Surrogate-model predictions

compound, symmetry, system, method, remark, result
4H-carborundum, -, complex formed by an interstitial Mn atom and Si-site vanadium, ML-predicted HSE, -, binding energy (positive if they attract) (vanadium_Si(0) + Mn_i(+2) → vanadium_Si–Mn_i(+2)) 1.23 eV
wurtzite GaN, -, La on the Ga sublattice directly beside an extra N atom between lattice sites, ML-HSE06, shallow levels aren't counted, transition level above valence band (0/-1) 2.48 eV
bulk 2H-WS2, -, F-on-S substitution adjacent to C substituting for S, ML-estimated HSE06, -, binding energy of the complex formed via C_S(-1) + F_S(+1) → C_S–F_S(0) 0.8 eV
diamond, -, S on C's site next to Te on C's site, estimated HSE06, -, binding energy (positive if they attract) (between neutral defects) 2.71 eV
rutile GeO2, -, Zr_Ge-H_i complex, ML-HSE06, -, binding energy (positive if they attract) (between neutral defects) 0.14 eV
wurtzite AlN, -, Ga on N's site next to a vacancy of Al, estimated HSE06, shallow levels aren't counted, thermodynamic charge transition level (-2/-3) from the valence band 4.49 eV
"In0.5Ga0.5As, with In and Ga in alternate (001) planes (the real alloy is mostly random)", -, nearest-neighbour configuration of a single F interstitial and the C-on-As substitution, ML-estimated HSE06, -, equilibrium binding energy at the conduction band's bottom -0.1 eV
diamond-cubic Ge, Fd-3m, beryllium interstitial beside a sulfur atom occupying a germanium site, surrogate HSE06, -, neutral complex dissociation energy 1.43 eV
HfZrO4, Pc, "Ga at a Hf site next to Si replacing an O atom, an ordered alloy", surrogate HSE06, shallow levels aren't counted, energy of the +3/+1 transition above the valence band top 3.12 eV
monoclinic HfO2, P21/c, As_O-Cu_i pair, ML-predicted HSE06, -, binding energy (positive if they attract) (As_O(+5) + Cu_i(+3) → As_O–Cu_i(+8)) -1.58 eV
bixbyite In2O3, -, interstitial F next to interstitial O, ML-estimated HSE06, -, charge-conserving binding energy for F_i(0) + O_i(+1) → F_i–O_i(+1) 0.77 eV
monoclinic ZrO2, -, Al on Zr's site next to Lu on Zr's site, ML-predicted HSE06, -, binding energy (positive if they attract) (Al_Zr(+1) + Lu_Zr(-1) → Al_Zr–Lu_Zr(0)) 1.39 eV